amorphous InTeSe (atomic ratio In:Te:Se = 24:40:36) was studied in ML-r²SCAN+rVV10 (remark: a learned potential made the glass), where its Young's modulus equals 24.5 GPa. Within ML-r2SCAN meta-GGA, amorphous TaHfCu (atomic ratio Ta:Hf:Cu = 50:32:18) (remark: a learned potential made the glass; the modulus is about 15% above a fully relaxed glass's) is found to have a Young's modulus of 109 GPa.